Surrogate-model predictions for possibly hypothetical materials (not calculations):

According to ML-HSE06, Y3RuN (space group Cmcm) has an estimated band gap Eg of 0.0 eV.